## CsBi2VO6 (Cc, no. 9)
ML-r2SCAN+rVV10 results
mh*: 4.6 m0

## Ba2PbB6O12 (R-3)
ML-r2SCAN results
mh*: 2.45 m0

## Fr2Ag2HfS4 (C222)
ML-r2SCAN+rVV10 results
mh*: 1.22 m0

## Ba4HgSe5 (I-4)
ML-r2SCAN, averaged at 300 K, over all directions results
average hole effective mass: 1.54 m0

## Ag6BrCl5 (P-4m2, no. 115)
ML-r2SCAN+rVV10 results
mh*: 1.23 m0

## Rb2SrCl4 (P4)
ML-r2SCAN+rVV10 results
mh*: 6.4 m0

## MnPdPt2O6 (Cmmm)
ML-r2SCAN+U results
mh*: 1.44 m0

## N18H16 (P4/ncc, no. 130)
ML-r2SCAN+rVV10 results
mh*: 12.5 m0

## Na2P3 (Fd-3m)
ML-r2SCAN+rVV10 results
mh*: 1.22 m0

## BaGeCl4 (C2/m, no. 12)
ML-r2SCAN+rVV10 results
mh*: 2.25 m0

## C8H6Cl2Cu2O4 (Ima2, no. 46)
ML-r2SCAN+rVV10 results
mh*: 7.3 m0

## Zn2SnSiAs4 (I-4)
ML-HSE06 with spin-orbit coupling where it matters, averaged at 300 K, over all directions results
HSE06 mean hole effective mass mh*: 0.37 m0

## Rb2NaAsCl6 (P-3m1)
ML-r2SCAN+rVV10 results
mh*: 2.80 m0

## NaCuY2O6 (C2/c, no. 15)
ML-r2SCAN results
mh*: 4.8 m0

## calcium gallate (Pbcm, no. 57)
ML-r2SCAN results
mh*: 4.7 m0

## ordered ScAl0.125Ga0.875S3 (Cmc2_1, no. 36)
ML-r2SCAN results
mh*: 1.60 m0

## NaSr3Li2Au3F24 (Cm, no. 8)
ML-r2SCAN+U results
mh*: 11.0 m0

## C12H10O2 (P-1, no. 2)
ML-r2SCAN+rVV10 results
mh*: 5.6 m0

## C11H16INO3 (P-1, no. 2)
ML-r2SCAN+rVV10 results
mh*: 9.1 m0

## K5AuO2Br2 (Pbam, no. 55)
ML-r2SCAN+rVV10 results
mh*: 7.7 m0

## CuZn2InS4 (Pmn2_1, no. 31)
ML-r2SCAN results
mh*: 1.28 m0

## RbAgC2 (P4/mmm, no. 123)
ML-r2SCAN results
mh*: 1.24 m0

## Cs2ZnHfS4 (Fddd, no. 70)
ML-r2SCAN results
mh*: 2.27 m0

## Sm2Mg2Ti4P4O23 (C2, no. 5)
ML-r2SCAN results
mh*: 8.4 m0